A fitted model's guesses for real and hypothetical materials.

| Crystal | Space group | Method | Result |
|---|---|---|---|
| Br3 H2 I1 Np2 | P3m1, no. 156 | ML-r2SCAN+rVV10 | electron DOS mass m_de 12.8 mₑ |
| B1 Ge3 V5 | P6_3/mcm, no. 193 | ML-r²SCAN | energy change from FM to the most stable non-FM ordering -13 meV per magnetic atom |